Formula & Symmetry & System & Functional & Result \\
\hline
cubic MgPd(110)/trigonal Li₂CeN₂(0001) stack & - & - & ML-r2SCAN+rVV10 & closest atomic contact across the interface 2.2 angstrom \\
Th2CrMoCl12 & P-1 & - & ML-r2SCAN+U+rVV10 & bandgap calculated with spin–orbit coupling (SOC) 1.4 eV \\
RhIr₈ & I4/mmm & - & ML-r2SCAN & unscreened Drude plasma energy 8.8 eV \\
TiRh4Si2 & Pnma & (100) surface & ML-r2SCAN & direction-averaged surface stress (tensile positive) 0.7 N/m \\
MgSn₂PdPt & P4/n & - & ML-r2SCAN & Young's modulus 70 GPa \\
RaMg₂Se₃ & Immm & - & ML-r2SCAN+rVV10 & F_vib(298 K) -38 meV atom⁻¹ \\
MnCr₂Pd₉ & P4/mmm & - & ML-r2SCAN & unscreened Drude plasma energy 4.2 eV \\
Sn₂OF₅ (001) surface & C2/m & from the bulk band edges & ML-HSE06 & electron affinity (EA) 4.7 eV \\
BaSrBiAu & Fm3̄m & - & ML-HSE06 & reflectivity below the band gap 0.40 \\
C₁₂H₈CoO₄ & C2/c & - & ML-HSE06 & estimated smallest direct band-gap energy Eg,dir 3.3 eV \\
ZrZn5 & I4/mcm & - & ML-r2SCAN & Fermi-level density of states 0.33 per eV per atom \\
MoIrZr₂ & Pmm2 & - & ML-r2SCAN & Fermi-level density of states 0.70 per eV per atom \\